According to ML-HSE06, GeZr2O6 (space group C2/c) has an electronic permittivity of 4.02.

At the ML-r2SCAN with HSE06 band edges level, the point defect v(Cd) in CdF2 (space group Fm-3m) (under the most favorable growth conditions for the defect) (remark: further charges may be stable) shows a formation energy with Fermi level in mid gap of 2.25 eV.

At the ML-r2SCAN+U level, a (010)-oriented surface of BaLaGaO4 (space group C2/m) shows a surface energy of 0.91 J/m2.

At the ML-r2SCAN level, the Bi_Ge–Ge_Bi double antisite in GeBi (space group I41md) (charge: 0) shows an energy to exchange two nearby atoms of 0.15 eV.

According to ML-r2SCAN, ordered ZnTe0.5Se0.5 (space group I-42d) has a mean lattice thermal conductivity with one isotope of each element at 300 K by the Boltzmann equation in r2SCAN of 12.7 W/(m K).

At the ML-r2SCAN+rVV10 level, a LaSe (100)/ZnTe (110) stack (remark: this method failed a lab check) shows a work of separation of 0.77 J/m².

According to ML-r2SCAN+rVV10 with HSE06 band edges, a Mo2C (010) contact to Bi2Te3 (0001) (remark: this method failed a lab check) has an electron barrier of -0.61 eV.

According to ML-r2SCAN+rVV10, BL Bi2Se3 (remark: this method failed a lab check) has a work of separation of 0.287 J/m².

According to ML-r2SCAN, ordered Sn0.25Ge0.75 (space group P-4m2) has a predicted band gap of 0.00 eV.

At the ML-r2SCAN level, the (301) surface of InGe3N5 (space group P21) shows an ionization potential of 5.57 eV.

According to an ML model of the study of adsorption in HSE06 (starting from r2SCAN's structures), a (10-2)-oriented surface of Rh7Ga3 (space group P21/m) has an adsorption energy of S by HSE06 of -1.90 eV.

According to ML-r2SCAN, a (001)-oriented surface of AgCu2PS4 (space group I-42m) (from the bulk band edges) has an ionization potential of 5.01 eV.

At the ML-DD-r2SCANH with spin-orbit coupling level, Li4SnGeO6 (space group C2/m) shows a predicted band gap of 7.19 eV.

According to ML-r2SCAN with HSE06 band edges, the point defect F(i) in LaTeF (space group P63/mmc) (under the most favorable growth conditions for the defect) (remark: further charges may be stable) has a formation energy with Fermi level in mid gap of 1.99 eV.

According to ML-r2SCAN with HSE06's shift, amorphous Zn37Si32Ge28Mg3 oxide (remark: a learned potential made the glass; this method failed a lab check) has a predicted Tauc gap of 4.13 eV.

According to ML-r2SCAN+rVV10, the Si_S–S_Si double antisite in SiS2 (space group P42/nmc) (charge: 0) has an energy to exchange two nearby atoms of 4.93 eV.